Approximate values from a learned model for real and hypothetical materials (not first-principles results).

When As2 Ba1 Hg2 (space group P-3m1) is calculated with ML-evGW0, the estimated VBM–CBM gap is 0.13 eV.

When ordered MgTe0.2S0.8 (space group R3m) is calculated with ML-HSE06+D3, the estimated VBM–CBM gap is 1.62 eV.

When As2 Co1 La1 (space group P4/nmm) is calculated with ML-hybrid DFT (HSE06), the estimated VBM–CBM gap is 0.00 eV.

We ran ML-hybrid DFT (HSE06) on Bi1 Co2 N2 Sb1 (space group P1) and found that its estimated VBM–CBM gap is 0.00 eV.

We ran ML-hybrid DFT (HSE06) on Sb2 Si1 Zn1 (space group I-42d) and found that its estimated VBM–CBM gap is 1.15 eV.

We ran ML-hybrid DFT (HSE06) on K1 Mg1 Na2 P5 Zn5 (space group P-1) and found that its estimated VBM–CBM gap is 1.73 eV.

When S4 Sc1 Ti2 (space group Pm) is calculated with ML-hybrid DFT (HSE06), the estimated VBM–CBM gap is 0.55 eV.

We ran ML-DD-RSH-CAM with spin-orbit coupling on Cd1 Hg2 Se3 (space group Cmc2_1) and found that its estimated VBM–CBM gap is 0.62 eV.

We ran an ML model of an optimally tuned hybrid with spin-orbit coupling on N5 Na3 W2 (space group I4_1) and found that its estimated VBM–CBM gap is 3.33 eV.

We ran ML-hybrid DFT (HSE06) on UF3·6H2O (space group P2/c) and found that its estimated VBM–CBM gap is 2.56 eV.

When In1 N1 U1 (space group Cmcm) is calculated with ML-hybrid DFT (HSE06), the estimated VBM–CBM gap is 0.00 eV.

We ran ML-hybrid DFT (HSE06) on Ag4PdGeO6 (space group C2) and found that its estimated VBM–CBM gap is 1.33 eV.

When Ag3 Cl6 I2 Os1 (space group C2/m) is calculated with ML-hybrid DFT (HSE06), the estimated VBM–CBM gap is 0.11 eV.

When K3 Na3 O8 P1 V1 (space group Cc) is calculated with an ML model of an optimally tuned hybrid with spin-orbit coupling, the estimated VBM–CBM gap is 7.15 eV.

We ran ML-hybrid DFT (HSE06) on Ba1 F8 Hg2 (space group I422) and found that its estimated VBM–CBM gap is 2.30 eV.

We ran ML-hybrid DFT (HSE06) on Eu1 Ge2 K4 Se6 (space group P-1) and found that its estimated VBM–CBM gap is 1.99 eV.

We ran ML-hybrid DFT (HSE06) on At1 I4 In1 Li4 (space group Cm) and found that its estimated VBM–CBM gap is 3.29 eV.

We ran ML-GW (G0W0 from HSE06) on Ge3 S1 Te2 (space group Pmmn) and found that its estimated VBM–CBM gap is 0.48 eV.

When ordered Rb0.6Li0.4Cl (space group Immm) is calculated with ML-hybrid DFT (HSE06), the estimated VBM–CBM gap is 6.34 eV.

When Ba1 Mg1 Mo1 O5 (space group P2_1/c) is calculated with ML-hybrid DFT (HSE06), the estimated VBM–CBM gap is 4.29 eV.

When S6 Sb1 Y3 (space group Cmc2_1) is calculated with an ML model of an optimally tuned hybrid with spin-orbit coupling, the estimated VBM–CBM gap is 1.90 eV.

We ran ML-hybrid DFT (HSE06) on Ca5Hf4S13 (space group I4/mmm) and found that its estimated VBM–CBM gap is 1.54 eV.

We ran ML-hybrid DFT (HSE06) on Tl6Fe3Cl14 (space group P1) and found that its estimated VBM–CBM gap is 1.92 eV.

When Cs1 O4 Pt1 Rb2 (space group Immm) is calculated with ML-hybrid DFT (HSE06), the estimated VBM–CBM gap is 2.20 eV.